Machine-learned estimates follow: all values approximate what the named method would give, and none is a calculation or measurement. Some random noise has been added.

The binding energy (positive if they attract) (between neutral defects) obtained with ML-predicted HSE06 hybrid DFT for a vacancy of O next to C on Zr's site in ZrSiO4 (I41/amd) is 0.8 eV.
ML-predicted HSE06 hybrid DFT puts the binding energy for neutral pair from neutral constituents (positive means attraction) for interstitial W next to interstitial Zn in zinc-blende GaAs (F-43m) at 1.0 eV.
We consider Ru on Sr's site next to interstitial F in tetragonal SrTiO3 (I4/mcm), for which the ML-predicted HSE06 hybrid DFT complex binding energy for neutral pair from neutral constituents (positive = bound) is about 4.62 eV.
The ML-predicted HSE06 hybrid DFT result for the complex binding energy for neutral defects (isolated defects minus complex) of a complex of a Mo dopant on a Zn site and the Al interstitial in zinc(II) oxide is -0.5 eV.
Modelling calcium at the beryllium position next to an oxygen vacancy defect in bromellite (BeO) with ML-predicted HSE06 hybrid DFT, one finds that the E<sub>bind</sub> (> 0 is attractive) for neutral pair from neutral constituents is 2.1 eV.
With exchange and correlation described by ML-predicted HSE06 hybrid DFT, the E<sub>b</sub> (energy released on pairing) for neutral defects for interstitial Na next to interstitial Sc in theta-Al2O3 (C2/m) is -0.4 eV.
Our ML-predicted HSE06 hybrid DFT estimate of the binding energy (positive if they attract) (between neutral defects) for Ru on Y's site next to interstitial Li in cubic Y2O3 (Ia-3) is about 1.0 eV.
Within the ML-predicted HSE06 hybrid DFT approximation, the binding energy Eb (positive means attraction) for neutral pair from neutral constituents for the cobalt-ruthenium pair (Co(i)–Ru(Ge)) in α-quartz germanium dioxide (P3_121, no. 152) takes the value 4.3 eV.
Based on ML-predicted HSE06 hybrid DFT, the E_bind (positive = bound) for neutral defects for the (Sb_{Te}–O_{i}) defect complex in CdTe is estimated at 1.4 eV.
Evaluating the binding energy (cost of moving the two defects far apart, all species neutral) for an extra Na atom on the monolayer and one vanadium atom adsorbed on the sheet on neighbouring sites in ML MoSe2 with ML-predicted HSE06 hybrid DFT gives 0.14 eV.
